# Machine-learning estimates for known or invented materials (not calculations)

[ML-r²SCAN+U] trigonal CsV(PoO4)2 (0001) (space group P-3, No. 147), from the bulk band edges: valence band maximum below the vacuum level = 5.16 eV
[ML-r²SCAN+rVV10] zirconium lanthanum hafnium titanium oxide glass (La/(Zr+La+Hf+Ti) = 0.21, Hf/(Zr+La+Hf+Ti) = 0.09, Ti/(Zr+La+Hf+Ti) = 0.08) (remark: a learned potential made the glass): formation energy = -3.70 eV atom⁻¹
[ML-r2SCAN] tetragonal Ta9SnB5 (space group I41/amd, No. 141): E_f = -0.58 eV atom⁻¹
[ML-r2SCAN] tetragonal Sb2O5 (space group P41212, No. 92): electronic contribution to the dielectric constant from r2SCAN = 3.91
[ML-HSE06] orthorhombic CuMnTeO6 (space group Pna21, No. 33): predicted bandgap energy = 1.70 eV
[ML-r2SCAN] hexagonal Hf (space group P63/mmc, No. 194), isolated Ba solute atom: enthalpy of dissolution of the solute from its elemental form = 3.07 eV
[ML-HSE06] tetragonal Zn2InSbN4 (space group I-4, No. 82): predicted bandgap energy = 1.17 eV
[ML-HSE06 on a learned potential's paths] monoclinic K2UPu2Se6 (space group C2/m, No. 12), Pu diffusion via vacancies, ion charge: 1, path: the easiest: migration barrier = 1.47 eV
[ML-r²SCAN0] monoclinic Na3Sr2SbO6 (space group C2/m, No. 12): high-frequency dielectric constant = 2.88
[ML-r2SCAN] tetragonal HfCr2Pt9 (space group P4/mmm, No. 123): intraband plasma frequency = 3.94 eV
[ML-r²SCAN+rVV10] orthorhombic Cs2Li2TiTe4 (space group C222, No. 21): predicted bandgap energy = 1.43 eV
[ML-HSE06] orthorhombic SrCu2O3 (space group Cmmm, No. 65): high-frequency dielectric constant = 4.66
[ML-HSE06] trigonal Mg3Ga12As14 (space group P3m1, No. 156), As-site Mo (Mo_As) (remark: further charges may be stable): (+1/0) level relative to the valence band maximum = 0.24 eV
[ML-HSE06] orthorhombic SrSn2O5 (space group Cmcm, No. 63): E_f = -1.96 eV atom⁻¹
[ML-r²SCAN+rVV10] boron tantalum sodium oxide glass (Ta/(B+Ta+Na) = 0.26, Na/(B+Ta+Na) = 0.08) (remark: a learned potential made the glass): mass per unit volume = 4.04 g/cm³
[ML-HSE06 with spin–orbit coupling] Ga0.75In0.25As–Ge heterointerface, strained to GaAs (001) (remark: this method failed a lab check): conduction band discontinuity ΔEc (positive if higher in Ge) = 0.22 eV
[an ML model of a learned potential] Si–As–Te–Se glass (20 at.% Si, 21 at.% As, 26 at.% Te and 33 at.% Se): density (d) = 4.01 g/cm³
[ML-r2SCAN] tetragonal CaMg2O4 (space group I41/a, No. 88), T/K = 300: lattice contribution to thermal conductivity in the isotopically pure limit = 10.2 W/m-K
[ML-r2SCAN] tetragonal W2PdCu (space group P4/nmm, No. 129): shear modulus μ = 90 GPa
[ML-r²SCAN+rVV10 with HSE06 band edges] VRh3(111) [Pm-3m] on a ZnSe(110) [F-43m] substrate (remark: this method failed a lab check): Schottky barrier to the conduction band = 0.47 eV
[ML-r²SCAN+rVV10 with HSE06 band edges] InP(110) [F-43m]/Mg3BN3(10-12) [P63/mmc] stack: valence band discontinuity ΔEv (positive if higher in InP) = 0.57 eV
[ML-r2SCAN] tetragonal CuMg2AlSe4 (space group I-42m, No. 121), neutral Se vacancy defect (v_Se), μ_Se at the Se-rich limit: defect formation enthalpy ΔHf = 3.95 eV
[ML-RPBE] GaTa3 (space group Fm-3m), (110) surface: RPBE adsorption energy of CO = -2.35 eV
[an ML model of the study of adsorption in HSE06 (starting from r²SCAN+rVV10's structures)] monoclinic RbTlO (001) (space group C2/m, No. 12): CO adsorption energy (HSE06) = -0.30 eV